Properties predicted by machine learning

* ZnGa2GeP4 (P1): ML-r2SCAN+rVV10 shifted to the HSE06 gap predicted onset above band gap 0.50 eV
* tetragonal As₂O₈SrTe (I4̄m2, No. 119): ML-r2SCAN+U shifted to the HSE06 gap predicted onset above band gap 0.20 eV
* C4H10Cl3NZr (P-1): ML-r2SCAN+rVV10 shifted to the HSE06 gap predicted onset above band gap 0.07 eV
* rhombohedral AgF₃Hg (R3̄, No. 148): ML-r2SCAN shifted to the HSE06 gap predicted onset above band gap 0.51 eV